- Na2Si2Ge2As3N3 (P-1): ML-r²SCAN electronic contribution to the dielectric constant from r2SCAN 6.55